Machine-learning estimates, not calculations

| Compound | Method | Remark | Result |
|---|---|---|---|
| magnesium fluoride (101)/indium phosphate (010) interface | estimated r²SCAN+rVV10 | - | work of separation (WoS) 0.6 J m⁻² |
| strontium titanate (100)/Ba4Sb2O(001) interface | estimated r²SCAN+rVV10 | - | work of separation (WoS) 1 J m⁻² |
| P4/mmm FePt(101) on Fd-3m ZrMo2(100) | estimated r²SCAN+rVV10 | - | work of separation (WoS) 3.8 J m⁻² |
| scandium trialuminide (111)/diplatinum silicide (100) interface | estimated r²SCAN+rVV10 | - | work of separation (WoS) 3.2 J m⁻² |
| SrTl(111)/thorium mononitride (111) interface | estimated r²SCAN+rVV10 | - | work of separation (WoS) 1.7 J m⁻² |
| ruthenium(10-10)/niobium monoboride (111) interface | estimated r²SCAN+rVV10 | - | work of separation (WoS) 5.5 J m⁻² |
| R-3m Sb2Te3(0001) on F-43m ZnTe(111)A | estimated r²SCAN+rVV10 | - | work of separation (WoS) 0.4 J m⁻² |
| LiTl(110)/cubic cadmium selenide (110) interface | estimated r²SCAN+rVV10 | this method failed a lab check: work of separation | work of separation (WoS) 0.9 J m⁻² |
| PdHg(101)/barium fluoride (110) interface | estimated r²SCAN+rVV10 | this method failed a lab check: work of separation | work of separation (WoS) 0.3 J m⁻² |
| PrCd(100)/palladium diarsenide (100) interface | estimated r²SCAN+rVV10 | - | work of separation (WoS) 2.8 J m⁻² |
| lead(111)/yttrium orthoaluminate (001) interface | estimated r²SCAN+rVV10 | this method failed a lab check: a work of adhesion's change between two substrates | interfacial cleavage energy 0.5 J m⁻² |
| Fd-3m C(111) on Pnma LaYO3(001) | estimated r²SCAN+rVV10 | - | work of separation (WoS) 1.7 J m⁻² |